{"compound": "Rh(001) on TeO2(100) (paratellurite structure)", "method": "ML-r²SCAN+rVV10 with HSE06 band edges", "n-type SBH [eV]": 2.22}